These calculated values have been blurred a little, so none is exact

approximate HSE run on 4H-carborundum, F substitutional on C complexed with a P substitutional on Si finished: (0/+1) defect level above the top of the valence band = 2.65 eV